These calculated values have been blurred a little, so none is exact

According to approximate r²SCAN, As migration by the interstitial mechanism in Si (Fd-3m) (diamond-cubic, charge +1) (remark: In r2SCAN a form with the displaced host atom further from the guest, or the host further rearranged, lies up to 0.1 eV below the lowest compact form) has a three-dimensional migration energy of 0.25 eV.